Neural-network predictions for materials that may not exist (not calculations).

Hf3 Mn2 Sc2 (space group Cmmm, #65) by ML-r²SCAN => unscreened Drude ħω_p 2.90 eV
CdMgAsI (space group R-3m) by ML-r2SCAN+rVV10 => effective hole mass along the crystallographic c axis 13.9 m_0
Ca3 La7 Mn7 O26 Sr1 (space group R3m, #160) by ML-r2SCAN+U => ρ 6.05 g cm⁻³
Al2 Cl8 Ti1 (space group C2, #5) by ML-HSE => predicted minimum vertical gap between the valence and conduction bands 3.18 eV
F18 Nb1 Ni1 V2 (space group P-1, #2) by ML-r2SCAN+rVV10 shifted to the HSE06 gap => direct absorption edge (α = 1 μm⁻¹) 3.00 eV
Mn1 Mo2 O12 Sc2 (space group P-1, #2) by ML-HSE => R (below E_g) 0.094
CsAgThSe3 (space group R3m) by ML-r2SCAN+rVV10 => effective electron mass in the c direction 2.75 m_0
Nd5Si3O (space group I4/mcm) by ML-r²SCAN => bulk modulus (K) 69 GPa
Ni1 P2 Sc2 (space group P63/mmc, #194) by ML-r²SCAN => electronic density of states at the Fermi level N(E_F) 0.282 per eV per atom
H25C29N5 (space group R-3, #148) by ML-r2SCAN + SOC => r2SCAN+SOC band gap 3.04 eV
Al1 Ga1 Ni1 O4 (space group Pbcm, #57) by ML-r2SCAN+U => maximum magnetic moment on an individual atom 1.68 μB
Al1 Cs4 In3 P8 Si2 (space group I222, #23) by ML-r2SCAN+rVV10 => effective electron mass in the c direction 0.70 m_0